ML estimates for real and hypothetical materials (not calculations)

## Mg$_{7}$Mo$_{6}$O$_{24}$ (P-1, #2)
ML-r²SCAN+U results
hole eff. mass: 21.9 m0

## P63/mmc InSe(0001) on Aem2 Bi2TeO5(100)
ML-r²SCAN+rVV10 with HSE06 band edges results
valence band discontinuity ΔE$_{v}$ (positive if higher in InSe): 0.41 eV

## Al2WO3 (P21/c)
ML-HSE06 results
estimated bandgap: 0.48 eV

## melt-quenched amorphous La$_{12.8}$Ti$_{9.2}$Hf$_{8.9}$Zr$_{4.6}$O$_{64.5}$
ML-r²SCAN with HSE06's shift results
remark: a learned potential made the glass; this method failed a lab check
estimated Tauc optical gap: 4.59 eV

## monolayer ZrS3 on Ru(0001)
ML-r²SCAN+rVV10 results
work of adhesion W$_{adh}$ for rigid separation: 2.99 J/m^2

## Mg$_{14}$GaGe$_{2}$B$_{2}$ (P4/nmm, #129)
ML-r²SCAN results
modulus of rigidity (G): 36.8 GPa

## MgAg4Au (C2/m)
ML-r²SCAN results
estimated bandgap: 0.00 eV

## SiGe (001) contacted by OsB$_{2}$
ML-r²SCAN results
interfacial energy per unit area (γ$_{int}$): 1.44 J/m^2

## AlPSb (18.75% Sb)/GaAs$_{0.125}$P$_{0.625}$Sb$_{0.25}$ interface on GaAs(001)
ML-HSE06 with spin–orbit coupling results
remark: this method failed a lab check
conduction band discontinuity ΔE$_{c}$ (positive if higher in GaAs$_{0.125}$P$_{0.625}$Sb$_{0.25}$): 0.53 eV

## melt-quenched amorphous Sn$_{12.2}$Ga$_{12.2}$Si$_{8.1}$Zn$_{4.4}$O$_{63.2}$
ML-r²SCAN+rVV10 results
remark: a learned potential made the glass
tensile modulus: 103 GPa

## Mg$_{2}$HfO$_{4}$ (C2/m, #12), Fe$_\text{Hf}$ defect
ML-r²SCAN with HSE06 band edges results
remark: further charges may be stable
acceptor ionization energy (-1/0): 2.06 eV

## Ca$_{3}$Y$_{2}$Fe$_{2}$Ta$_{2}$As$_{2}$N$_{6}$S(100) surface (I4/mmm, #139)
ML-r²SCAN results
surface energy per unit area: 1.28 J/m^2

## MnSc$_{2}$Po$_{2}$S$_{2}$(103) surface (Imma, #74)
ML-r²SCAN results
surface energy per unit area: 0.36 J/m^2

## ordered Bi$_{2}$Te$_{1.5}$Se$_{1.5}$ (R3m, #160)
ML-HSE06+D3 results
high-frequency relative permittivity: 19.7

## melt-quenched amorphous Ta$_{16.3}$Si$_{10.4}$Y$_{4.7}$O$_{68.6}$
ML-r²SCAN with HSE06's shift results
remark: a learned potential made the glass; this method failed a lab check
estimated Tauc optical gap: 5.01 eV

## TiTc (100) (Pm-3m)/MoTe$_{2}$ (0001) (P6$_{3}$/mmc)
ML-r²SCAN+rVV10 results
remark: this method failed a lab check
work of separation (WoS): 1.88 J/m^2